Predictions of a model fitted to DFT for possibly hypothetical materials (not simulated directly)

Formula; Symmetry; Case; Theory; Remark; Result
Os(0001) on YSi(010) (CrB structure); -; -; ML-r²SCAN+rVV10; this method failed a lab check; work of separation 3.1 J/m²
MgSiP2; I-42d; Li on Mg's site; ML-DD-RSH-CAM; further charges may be stable; transition level above valence band (0/-1) 0.3 eV
TaZnCoSn; Amm2; (100) slab; ML-DFT-r2SCAN; -; adsorption energy of H by r2SCAN -0.7 eV
CaLaPd6; P4/mmm; -; ML-DFT-r2SCAN; -; bulk modulus 112 GPa